Estimates for ideal, clean interfaces

At the ML-predicted r2SCAN+rVV10 level, Cu(001) on CoSi(001) (FeSi structure) (remark: this method has passed no lab check, and failed one on pairs that react) shows a reversible work per unit area to separate the interface into two free surfaces of 3.18 J m-2.

According to ML-predicted r2SCAN+rVV10, Pm-3m SrMnO3(110) on I4mm BaSrTi2O6(100) [perovskite (110)] has a work per unit area to separate the interface into two free surfaces of 2.2 J m-2.

According to ML-predicted r2SCAN+rVV10, an orthorhombic SrTa$_2$O$_6$(100)/tetragonal InGaP$_2$(100) [zincblende (110)] junction has a work per unit area to separate the interface into two free surfaces of 0.98 J m-2.

According to ML-predicted r2SCAN+rVV10, a hexagonal Mg(10$\bar{1}$1)/hexagonal Co(0001) junction has a work per unit area to separate the interface into two free surfaces of 2.69 J m-2.